Estimated by a model fitted to DFT

| Crystal | Symmetry | Case | Functional | Remark | Result |
|---|---|---|---|---|---|
| baddeleyite-type HfO2 | - | pair made of a lutetium dopant on a hafnium site and a tin dopant on a hafnium site (Lu_Hf–Sn_Hf) | surrogate DFT-HSE06 | shallow levels aren't counted | (-/3-) CTL above the VBM 4.73 eV |
| cubic BAs | - | pair made of an iron dopant on a boron site and a hafnium dopant on a boron site (Fe_B–Hf_B) | ML-estimated DFT-HSE06 | shallow levels aren't counted | (2+/0) CTL above the VBM 0.35 eV |
| monoclinic ZrO2 | P21/c | pair made of a silicon dopant on a zirconium site and a tungsten dopant on a zirconium site (Si_Zr–W_Zr) | ML-estimated DFT-HSE06 | shallow levels aren't counted | (3+/2+) CTL above the VBM 0.34 eV |
| 4H-SiC | P63mc | pair made of a magnesium dopant on a carbon site and a vanadium dopant on a silicon site | ML-DFT-HSE06 | shallow levels aren't counted | (0/-) CTL above the VBM 1.51 eV |